Approximate values: calculated results with some random noise added.

For the V_{O}–F_{O} center in rutile SnO2 (#136), the metastable transition level below conduction band (+3/+2) expected from approximate HSE06 is 0.40 eV.
The approximate r2SCAN binding energy (positive if they attract) (Zr_Si(-1) + v_O(0) → Zr_Si–v_O(-1)) for Zr on Si's site next to a vacancy of O in α-quartz SiO2 (P3221) is about 1.17 eV.
If approximate HSE06 is used for the Si_{Ga}–Fe_{Ga} center in hexagonal GaN, the resulting binding energy (positive if they attract) (between neutral defects) is about 1.3 eV.
In the case of the Al_{Si}–Al_{Si} center in 4H-SiC, the transition level below conduction band (-1/-2) from approximate HSE06 is 2.37 eV.
If you need the migration barrier (within the (0 0 1) plane) for Cr migration by the interstitial mechanism in La2O3 (P-3m1, hexagonal, charge +3, unpaired electrons: 3) (remark: The lowest form's or the saddle's largest moves, in the smaller cell and then in HSE06, add up to over 0.8 Å, so HSE06's value is less sure), approximate r2SCAN gives about 2.08 eV.
The predicted segregation energy from the bulk for As for Ge in the film (site 3, with 1 Ti and 3 Si as neighbours) at a contact of amorphous Ti0.50(Si,Ge)0.50 on Si0.5Ge0.5, sample 7, using approximate r²SCAN (VASP, relaxed), is -1.1 eV.
When La on Zr's site next to Ta on Hf's site in HfZrO4 (Pc, an ordered alloy) is treated with approximate HSE06, the metastable transition level below conduction band (-2/-3) is about 0.7 eV.
The value we adopt for the approximate HSE06 binding energy (positive if they attract) (between neutral defects) of the Ti_{Mg}–Sc_{Mg} center in magnesium oxide MgO (#225) is 0.82 eV.
For the Si_{Hf}–Mg_{Hf} center in ordered Hf0.5Zr0.5O2 (#7, ordered alloy phase), we find the approximate PBE0 binding energy (positive if they attract) (Mg_Hf(-2) + Si_Hf(0) → Mg_Hf–Si_Hf(-2)) to be 0.43 eV.
The value we adopt for the approximate HSE06 binding energy (positive if they attract) (between neutral defects) of the As_{Si}–Al_{Si} center in α-quartz SiO2 (#154) is about 4.4 eV.
If approximate r2SCAN is used for the N_{C}–Ge_{C} center in cubic diamond (C), the resulting lowest energy found relative to the nearest pair (charge +1, 2.52 Å apart) is about 1.2 eV.
Approximate r2SCAN predicts the upper bound on the migration barrier (within the (0 0 1) plane) for sulfur diffusing interstitially in ordered crystalline InGaZnO4 (charge state 0) to be 1.14 eV.
Going by approximate r2SCAN, the segregation energy at the deepest site for the Au host with Li solute at T = 500 K should be -0.21 eV.
For a system consisting of the In_{Cd}–Ga_{Cd} center in zinc-blende CdTe, the approximate HSE06 transition level below conduction band (+2/0) is about -0.1 eV.
The segregation energy (from the interior of InP) obtained with approximate HSE06 for interstitial Cu at the In0.5Al0.5As/InP(001) interface (1.43×10¹⁴ cm⁻²) is about -0.1 eV.
This section concerns LaOBr on BiITe (remark: this method failed a lab check: barrier for holes), whose hole barrier from the lower sheet into the upper in approximate r²SCAN+rVV10 with HSE06 band edges is about 2.05 eV.
Note on La in Cu at 900 K: segregation energy at the deepest site with approximate r2SCAN is about -2.15 eV.
